Estimated by a model fitted to DFT

We ran ML-HSE06 on the Co interstitial with substitutional C on the N site as its nearest neighbour in wurtzite GaN in P63mc and found that its binding energy for all-neutral constituents is 3.29 eV.

We ran ML-estimated HSE06 on a carbon atom occupying a tin site next to an extra, interstitial lithium atom in rutile SnO2 and found that its binding energy (positive if they attract) (Fermi level at mid-gap) is 0.88 eV.

We ran ML-predicted HSE06 on the first-neighbour pair formed by an extra Cl atom between lattice sites and S on the C sublattice in C in Fd-3m and found that its complex binding energy with E_F at mid-gap is 1.71 eV.

When the C_O-Sn_Al pair in alpha-Al2O3 is calculated with ML-estimated HSE06, the pair binding energy for a Fermi level at the valence band's top is -3.04 eV.

We ran estimated HSE06 on the Cl_N-Mn_Al complex in wurtzite AlN in P63mc and found that its binding energy (positive if they attract) (between neutral defects) is 3.99 eV.

We ran surrogate HSE06 on interstitial lithium next to an oxygen interstitial in monoclinic ZrO2 and found that its binding energy of the pair in charge state -1 is 0.85 eV.

When the W-on-Si substitution in the first coordination shell of an extra C atom between lattice sites in silicon is calculated with ML-predicted HSE06, the energy released by the reaction W_Si(+2) + C_i(0) → W_Si–C_i(+2) is 0.92 eV.

We ran ML-estimated HSE06 on Sn occupying one Ga site paired with the Cd-on-In substitution at nearest-neighbour distance in InGaZnO4 in P2/m (an ordered alloy) and found that its charge-conserving binding energy for Cd_In(0) + Sn_Ga(+1) → Cd_In–Sn_Ga(+1) is 0.04 eV.

When a N_i interstitial beside an extra, interstitial potassium atom in zinc-blende InP is calculated with ML-predicted HSE06, the pair binding energy (K_i(+1) + N_i(0) → K_i–N_i(+1)) is 0.36 eV.

We ran ML-HSE06 on nitrogen replacing a silicon atom paired with a Be_i interstitial in 4H-SiC and found that its reaction energy gain for N_Si(+1) + Be_i(+2) → N_Si–Be_i(+3) is -0.2 eV.

We ran estimated HSE06 on a complex of germanium substituting for zirconium and phosphorus at a silicon site in zircon, ZrSiO4 and found that its binding energy (positive if they attract) (Ge_Zr(0) + P_Si(+1) → Ge_Zr–P_Si(+1)) is 0.18 eV.

We ran estimated HSE06 on the W_Hf substitutional defect adjacent to substitutional Be on the Hf site in monoclinic HfO2 and found that its binding energy (positive if they attract) (Fermi level at the host's own trapped hole's level) is -0.2 eV.

When the Ni_i defect paired with W on the Ge sublattice at nearest-neighbour distance in rutile GeO2 in P42/mnm is calculated with ML-HSE06, the binding energy (positive if they attract) (W_Ge(+1) + Ni_i(+1) → W_Ge–Ni_i(+2)) is -0.02 eV.

We ran estimated HSE06 on Ca on Ga's site next to Mg on Ga's site in zinc-blende GaSb and found that its binding energy of the neutral pair is 0.01 eV.

When the nearest-neighbour configuration of the C-on-Ge substitution and Pt substituting for Ge in germanium is calculated with surrogate HSE06, the binding energy of the -1 complex is 0.38 eV.

When Li on Ga's site next to N on As's site in zinc-blende GaAs in F-43m is calculated with ML-estimated HSE06, the energy released by the reaction Li_Ga(-2) + N_As(0) → Li_Ga–N_As(-2) is 0.67 eV.

We ran ML-HSE06 on Y occupying one Mo site and Sn occupying one Mo site on neighbouring sites in 2H-MoS2 and found that its binding energy (positive if they attract) (Sn_Mo(-1) + Y_Mo(-1) → Sn_Mo–Y_Mo(-2)) is -0.06 eV.

We ran ML-estimated HSE06 on an extra, interstitial K atom beside a F_i interstitial in α-quartz SiO2 in P3221 and found that its charge-conserving binding energy for F_i(-1) + K_i(-1) → F_i–K_i(-2) is -0.13 eV.

We ran ML-predicted HSE06 on Ga substituting for Zr as a nearest neighbour of Be substituting for Zr in HfZrO4 in Pc (an ordered alloy) and found that its pair binding energy at total charge -5 is -0.21 eV.

When La on Cu's site next to Na on Cu's site in cuprite Cu2O is calculated with ML-predicted HSE06, the stabilization energy of the pair in La_Cu(+2) + Na_Cu(0) → La_Cu–Na_Cu(+2) is 0.25 eV.

When F substituting for O adjacent to substitutional Ge on the Mg site in MgO in Fm-3m is calculated with estimated HSE06, the neutral binding energy is 1.47 eV.

We ran ML-predicted HSE06 on a complex of iron in place of one indium atom and magnesium substituting for indium in CuAu-I ordered InGaAs2 in P-4m2 (an ordered alloy) and found that its binding energy (positive if they attract) (Fermi level at the valence band's top) is 0.14 eV.

When C at a site normally held by O directly beside substitutional F on the O site in anatase TiO2 in I41/amd is calculated with estimated HSE06, the fixed-charge binding energy (q = +5) is -0.09 eV.

We ran ML-estimated HSE06 on interstitial Ni next to As at a site normally held by N in Si2N2O in Cmc21 and found that its charge-conserving binding energy for As_N(+1) + Ni_i(+1) → As_N–Ni_i(+2) is -0.04 eV.

We ran ML-estimated HSE06 on the first-neighbour pair formed by the O_Se substitutional defect and one C atom in place of a host Se atom in zinc-blende ZnSe in F-43m and found that its binding energy evaluated at the conduction band's bottom is 0.12 eV.

When the Hf-on-B substitution and the C_B substitutional defect on neighbouring sites in zinc-blende BAs is calculated with ML-HSE06, the binding energy (positive if they attract) (C_B(-1) + Hf_B(+1) → C_B–Hf_B(0)) is 1.03 eV.

We ran ML-estimated HSE06 on the nearest-neighbour configuration of substitutional S on the O site and substitutional C on the O site in wurtzite BeO in P63mc and found that its neutral binding energy is 1.09 eV.

When As on Hf's site next to Mo on Si's site in HfSiO4 in I41/amd is calculated with surrogate HSE06, the binding energy associated with As_Hf(-3) + Mo_Si(-2) → As_Hf–Mo_Si(-5) is 0.09 eV.

When the C_P-O_P pair in zinc-blende GaP is calculated with ML-estimated HSE06, the reaction energy gain for C_P(-1) + O_P(-1) → C_P–O_P(-2) is -0.15 eV.

When the P_O-C_i complex in cubic Sc2O3 in Ia-3 is calculated with ML-estimated HSE06, the binding energy (positive if they attract) (P_O(-1) + C_i(-2) → P_O–C_i(-3)) is 0 eV.

When substitutional Se on the Ge site next to the vanadium interstitial in zinc-blende Si0.5Ge0.5 (ordered alloy) is calculated with ML-HSE06, the complex binding energy (Se(Ge)^0 + vanadium(i)^0 ⇌ (Se(Ge)-vanadium(i))^0, energy released on pairing) is 1 eV.

When As on the Te sublattice with the C-on-Cd substitution as its nearest neighbour in zinc-blende CdTe is calculated with ML-estimated HSE06, the energy gain upon As_Te(-1) + C_Cd(+2) → As_Te–C_Cd(+1) is 1.01 eV.